Estimates for ideal, clean interfaces

According to ML-r2SCAN+rVV10, Cmce Ga(100) on Pm-3m MgAu(110) has a W_sep of 1.58 J/m^2. According to ML-r2SCAN+rVV10, the cubic praseodymium hexaboride (111)/trigonal CaCd2As2(0001) interface (remark: this method failed a lab check: work of separation) has a W_sep of 0.78 J/m^2. At the ML-r2SCAN+rVV10 level, the fluorite-type dysprosium dihydride (111)/body-centered cubic niobium(110) interface shows a W_sep of 2.28 J/m^2. At the ML-r2SCAN+rVV10 level, the cubic LaZn(100)/tetragonal Ba2Nb5O9(001) interface shows a W_sep of 2.23 J/m^2. According to ML-r2SCAN+rVV10, R-3m NaHF2(11-20) on Pm-3m CsBr(110) has a W_sep of 0.39 J/m^2. According to ML-r2SCAN+rVV10, P63/mmc Sr(10-11) on I4/mcm Ta2B(001) has a W_sep of 2.11 J/m^2. According to ML-r2SCAN+rVV10, the MAX-phase V2GaC(0001)/monoclinic yttrium niobate (010) interface (remark: this method failed a lab check: work of separation) has a W_sep of 2.02 J/m^2. According to ML-r2SCAN+rVV10, the tetragonal CuAu(001)/face-centered cubic lead(100) interface has a W_sep of 2.05 J/m^2. According to ML-r2SCAN+rVV10, Pm-3m Ni3Si(100) on Fm-3m NaBr(100) (remark: this method failed a lab check: work of separation) has a W_sep of 0.63 J/m^2. At the ML-r2SCAN+rVV10 level, P6222 NbGe2(10-10) on Pm-3m YPt3(100) shows a W_sep of 3.85 J/m^2. According to ML-r2SCAN+rVV10, P63mc ZnO(0001)B on F-43m ScPtSb(110) has a W_sep of 1.83 J/m^2. At the ML-r2SCAN+rVV10 level, the cubic mercuric fluoride (110)/tetragonal Si3Ge(112) [diamond structure (110)] interface shows a W_sep of 3.36 J/m^2. According to ML-r2SCAN+rVV10, the orthorhombic YGe3(010)/tetragonal AlInAs2(112) [zincblende (110)] interface (remark: this method failed a lab check: work of separation) has a W_sep of 1.47 J/m^2. According to ML-r2SCAN+rVV10, the trigonal nickel ditelluride (0001)/A15 Nb3Te(111) interface has a W_sep of 2.53 J/m^2. According to ML-r2SCAN+rVV10, P42/mnm CoGa3(111) on P-3m1 TiS2(0001) (remark: this method failed a lab check: work of separation) has a W_sep of 1.03 J/m^2. At the ML-r2SCAN+rVV10 level, the α-Ti3AlC2(0001)/cubic rubidium selenide (111) interface (remark: this method failed a lab check: work of separation) shows a W_sep of 0.57 J/m^2.